Crystal, Space group, Theory, Predicted band gap [eV]
AgMn₄O₈, C2/m, ML-HSE06, 1.16
CuAuBr₄, C2/c, ML-HSE06, 1.02
MgCd₄Se₅, Cc, ML-HSE06, 1.91
Ta₂S₃, P-62m, ML-HSE06, 0.00
TiSn₃Ge₆Se₁₁, P-1, ML-HSE06, 1.05
CuMnCl₄, P6₃22, ML-HSE06, 1.20
Ni₂Sc₂O₅, P3₂21, ML-DD-r²SCANH with spin-orbit coupling, 4.74
Sr2CuPbCl8, P-1, ML-HSE06, 2.58
BiAs₃O₉, Pmn2₁, ML-HSE06, 4.48
TaW₂Te₆, C2/m, ML-HSE06, 0.00
NiMo₃AsPO₁₁, P-31c, ML-HSE06, 2.85
CdBe2Te3, Fdd2, ML-HSE06, 2.74